Machine-learning estimates, not calculations

[estimated r2SCAN+rVV10] hexagonal Co(0001) covered by Tc(0001): work of separation = 4.65 J/m²
[estimated r2SCAN+rVV10] F-43m ZnS(110) on I4/mmm Sr2ZnN2(001): work of separation = 0.54 J/m²
[estimated r2SCAN+rVV10] Ni₃C(11-23) covered by HfN(100): work of separation = 3.22 J/m²
[estimated r2SCAN+rVV10] Mg₂SiO₄(100) covered by Lu(0001) (remark: this method failed a lab check: work of separation): work of separation = 1.49 J/m²
[estimated r2SCAN+rVV10] BaAg₅(11-21) covered by Ta₆S(10-1): work of separation = 1.99 J/m²
[estimated r2SCAN+rVV10] Pm-3m NbIr3(100) on F-43m GaAs(110) (remark: this method failed a lab check: work of separation): work of separation = 3.09 J/m²
[estimated r2SCAN+rVV10] trigonal SiO₂(10-10) covered by LaMg(111) (remark: this method failed a lab check: work of separation): work of separation = 3.27 J/m²
[estimated r2SCAN+rVV10] Fe₂B(101) covered by TbAs(100): work of separation = 2.21 J/m²
[estimated r2SCAN+rVV10] LuMg(111) covered by CoSi(100): work of separation = 3.05 J/m²
[estimated r2SCAN+rVV10] ZrPtGe(001) covered by WB₂(0001): work of separation = 4.65 J/m²
[estimated r2SCAN+rVV10] SmRh(111) covered by YbPd(110): work of separation = 2.43 J/m²
[estimated r2SCAN+rVV10] Ti₃O(0001) covered by TmTl(111): work of separation = 3 J/m²
[estimated r2SCAN+rVV10] P-3m1 Zr5Te6(10-10) on Fm-3m PrH2(111): work of separation = 1.25 J/m²
[estimated r2SCAN+rVV10] SrNb₂O₆(010) covered by NdCd(100) (remark: this method failed a lab check: work of separation): work of separation = 2.02 J/m²
[estimated r2SCAN+rVV10] Y(0001)–SnO₂(100) interface (remark: this method failed a lab check: a work of adhesion's change between two substrates): work of separation = 5.9 J/m²
[estimated r2SCAN+rVV10] BaTiF₆(01-12) covered by HfGe₂(010) (remark: this method failed a lab check: work of separation): work of separation = 0.81 J/m²
[estimated r2SCAN+rVV10] rhombohedral Al₂O₃(0001) covered by Ti₃AlC₂(0001) (remark: this method failed a lab check: work of separation): work of separation = 2.1 J/m²
[estimated r2SCAN+rVV10] BeO(0001)B covered by LuMg(111) (remark: this method failed a lab check: work of separation): work of separation = 2.37 J/m²
[estimated r2SCAN+rVV10] Ag(111)–Al-terminated Ta₂AlC(0001) interface (remark: this method has passed no lab check, and failed one on pairs that react): work of separation = 2.61 J/m²
[estimated r2SCAN+rVV10] BaCl₂(100) covered by Ca₂Ge(100): work of separation = 0.62 J/m²
[estimated r2SCAN+rVV10] Pm-3m TiIr3(110) on Fm-3m Cu(111): work of separation = 3.88 J/m²
[estimated r2SCAN+rVV10] Pd₂B(110) covered by Ni₃C(10-14): work of separation = 3.62 J/m²
[estimated r2SCAN+rVV10] YSi(001) covered by Co₂MnGa(110): work of separation = 2.76 J/m²
[estimated r2SCAN+rVV10] Ta₃B₂(110) covered by hexagonal C(0001): work of separation = 1.52 J/m²
[estimated r2SCAN+rVV10] HfH₂(101) covered by TiAlN₂(001) [rock salt (100)]: work of separation = 2.36 J/m²
[estimated r2SCAN+rVV10] CoAl(111) covered by Sn(101): work of separation = 3.41 J/m²
[estimated r2SCAN+rVV10] P4/mbm Mo3B2(201) on P63/mmc Lu(0001): work of separation = 3.85 J/m²
[estimated r2SCAN+rVV10] Rh(110) covered by Pt(100): work of separation = 4.34 J/m²
[estimated r2SCAN+rVV10] RbSmO₂(0001) covered by ZrS(001) (remark: this method failed a lab check: work of separation): work of separation = 0.21 J/m²
[estimated r2SCAN+rVV10] MgTiO₃(01-12) covered by HfN(100) (remark: this method failed a lab check: work of separation): work of separation = 1.5 J/m²
[estimated r2SCAN+rVV10] Ta₆S(100) covered by PdAs₂(110): work of separation = 2.84 J/m²
[estimated r2SCAN+rVV10] As₂Se₃(010) covered by TbAs(100) (remark: this method failed a lab check: work of separation): work of separation = 0.47 J/m²